Estimates for ideal, clean interfaces

Q: What does ML-predicted r²SCAN+rVV10 give for a cubic ZrB12(100)/hexagonal Ta5N6(10-10) stack?
A: The work of separation per unit area is 4.22 J/m².

Task: estimate the ML-predicted r²SCAN+rVV10 result for a hexagonal Nb4AlC3(0001)/tetragonal MoSi2(101) stack.
Answer: work of separation per unit area 4.3 J/m²

Task: estimate the ML-predicted r²SCAN+rVV10 result for a hexagonal WC(11-20)/cubic ScSb(100) stack.
Answer: work of separation per unit area 2.25 J/m²

Task: estimate the ML-predicted r²SCAN+rVV10 result for Fm-3m ZrB12(100) on P6/mmm YB2(10-11).
Answer: work of separation per unit area 3.41 J/m²

Q: What does ML-predicted r²SCAN+rVV10 give for a cubic TmAu(110)/tetragonal Y2BiO2(001) stack?
A: The work of separation per unit area is 2.04 J/m².

Task: estimate the ML-predicted r²SCAN+rVV10 result for an orthorhombic LaRh(010)/orthorhombic RuB2(110) stack.
Answer: work of separation per unit area 2.79 J/m²

Q: What does ML-predicted r²SCAN+rVV10 give for an orthorhombic BaPdS2(110)/1:2 ordered perovskite Ba3MgNb2O9(10-12) stack?
A: The work of separation per unit area is 0.88 J/m².

Task: estimate the ML-predicted r²SCAN+rVV10 result for a hexagonal C(0001)/orthorhombic SrGd2O4(001) stack (remark: this method failed a lab check: work of separation).
Answer: work of separation per unit area 0.25 J/m²

Q: What does ML-predicted r²SCAN+rVV10 give for Be(0001) deposited on Ti-terminated Ti3AlC2(0001) (remark: this method has passed no lab check, and failed one on pairs that react)?
A: The interface separation energy is 4.28 J/m².

Q: What does ML-predicted r²SCAN+rVV10 give for a cubic YH2(110)/rhombohedral Ba3W2O9(01-12) stack (remark: this method failed a lab check: work of separation)?
A: The work of separation per unit area is 1.26 J/m².

Q: What does ML-predicted r²SCAN+rVV10 give for a cubic Co2MnGa(110)/α-W(111) stack?
A: The work of separation per unit area is 4.87 J/m².

Task: estimate the ML-predicted r²SCAN+rVV10 result for a hexagonal Mg(10-11)/hexagonal LaGa2(10-12) stack.
Answer: work of separation per unit area 1.55 J/m²

Q: What does ML-predicted r²SCAN+rVV10 give for a L12 VRh3(100)/B2 ErMg(111) stack?
A: The work of separation per unit area is 3.98 J/m².

Q: What does ML-predicted r²SCAN+rVV10 give for a B2 HoMg(100)/cubic Ir(111) stack?
A: The work of separation per unit area is 4.36 J/m².

Q: What does ML-predicted r²SCAN+rVV10 give for I-42d ZnSnP2(101) on I4/mmm Sr2ZnN2(110)?
A: The work of separation per unit area is 1.23 J/m².

Q: What does ML-predicted r²SCAN+rVV10 give for a tetragonal Ba2ZnN2(001)/tetragonal BaTe3(001) stack?
A: The work of separation per unit area is 0.64 J/m².

Task: estimate the ML-predicted r²SCAN+rVV10 result for a cubic ZrMo2(100)/monoclinic CuAl(001) stack.
Answer: work of separation per unit area 3.75 J/m²

Task: estimate the ML-predicted r²SCAN+rVV10 result for a fluorite-type HgF2(111)/hexagonal InN(0001)A stack.
Answer: work of separation per unit area 2.72 J/m²

Q: What does ML-predicted r²SCAN+rVV10 give for an orthorhombic Gd3NbO7(010)/tetragonal Ba3SiO5(001) stack?
A: The work of separation per unit area is 1.21 J/m².

Q: What does ML-predicted r²SCAN+rVV10 give for a rhombohedral Ba2PCl(0001)/cubic SiC2N4(111) stack?
A: The work of separation per unit area is 0.79 J/m².

Q: What does ML-predicted r²SCAN+rVV10 give for Pm-3m ScAl3(110) on P4/nmm Ta2Se(001)?
A: The work of separation per unit area is 0.94 J/m².

Task: estimate the ML-predicted r²SCAN+rVV10 result for P42/mnm MoO2(001) on Pm-3m FeNi3(100).
Answer: work of separation per unit area 3.13 J/m²

Task: estimate the ML-predicted r²SCAN+rVV10 result for a cubic SnTe(100)/orthorhombic Ca2Sn(100) stack.
Answer: work of separation per unit area 1.1 J/m²

Q: What does ML-predicted r²SCAN+rVV10 give for Fm-3m Pt(111) on R-3c IrF3(01-12) (remark: this method failed a lab check: work of separation)?
A: The work of separation per unit area is 1.25 J/m².